# Machine-learning estimates for known or invented materials

With ML-r2SCAN+rVV10, we obtain for BaSr3Ge4PbO14 in P1 a hole mass of 8.2 m_e.
With ML-r²SCAN, we obtain for Na3LiZr2O6 in C2/m a hole mass of 3.5 m_e.
Calculations on CaTiF6 in R-3 with ML-r²SCAN yield a hole mass of 14.4 m_e.
Calculations on AuIn10I12Cl3 in C2/m with ML-r2SCAN+rVV10 yield a hole mass of 1.16 m_e.